Q: What does ML-r2SCAN give for a Ru3Al gate on Al2O3, with 2 O/nm² at the interface (remark: a learned potential made the glass; this method failed a lab check)?
A: The effective work function is 4.70 eV.

Q: What does ML-r2SCAN give for a Bi3Hf gate on ZrO2 (remark: a learned potential made the glass; this method failed a lab check)?
A: The effective work function is 3.89 eV.

Q: What does ML-r2SCAN give for crystalline Nb3TlC4 on amorphous Al2O3 with 2 O/nm² between them (remark: a learned potential made the glass; this method failed a lab check)?
A: The effective work function is 4.03 eV.

Task: estimate the ML-r2SCAN result for a crystalline Nb3Ta gate on Al2O3 (remark: a learned potential made the glass; this method failed a lab check).
Answer: effective work function 3.95 eV

Task: estimate the ML-r2SCAN result for a crystalline Nb3Ta gate on HfO2 (remark: a learned potential made the glass; this method failed a lab check).
Answer: effective work function 3.76 eV

Q: What does ML-r2SCAN give for a largely disordered WY gate on HfO2 (remark: a learned potential made the glass; this method failed a lab check)?
A: The effective work function is 3.38 eV.

Q: What does ML-r2SCAN give for a Ru3Mg gate on SiO2 (remark: a learned potential made the glass; this method failed a lab check)?
A: The effective work function is 3.50 eV.

Q: What does ML-r2SCAN give for a crystalline Sr3Ti gate on Al2O3 (remark: a learned potential made the glass; this method failed a lab check)?
A: The effective work function is 3.20 eV.

Task: estimate the ML-r2SCAN result for a NiW gate on ZrO2 (remark: a learned potential made the glass; this method failed a lab check).
Answer: effective work function 4.20 eV

Task: estimate the ML-r2SCAN result for Pb3Ca on amorphous ZrO2 (remark: a learned potential made the glass; this method failed a lab check).
Answer: effective work function 3.64 eV

Task: estimate the ML-r2SCAN result for a crystalline Sb gate on Al2O3 (remark: a learned potential made the glass; this method failed a lab check).
Answer: effective work function 4.52 eV

Task: estimate the ML-r2SCAN result for a crystalline NbTaC2 gate on HfSiO4, with 4.5 O/nm² at the interface (remark: a learned potential made the glass; this method failed a lab check).
Answer: effective work function 4.21 eV

Q: What does ML-r2SCAN give for a LaTa gate on SiO2 (remark: a learned potential made the glass; this method failed a lab check)?
A: The effective work function is 3.10 eV.

Task: estimate the ML-r2SCAN result for a crystalline Ru3Ti gate on ZrO2 (remark: a learned potential made the glass; this method failed a lab check).
Answer: effective work function 4.17 eV

Q: What does ML-r2SCAN give for a crystalline Au3Tc gate on HfO2 (remark: a learned potential made the glass; this method failed a lab check)?
A: The effective work function is 4.82 eV.

Task: estimate the ML-r2SCAN result for a crystalline Hf3TiN4 gate on HfO2, with 7 O/nm² at the interface (remark: a learned potential made the glass; this method failed a lab check).
Answer: effective work function 4.50 eV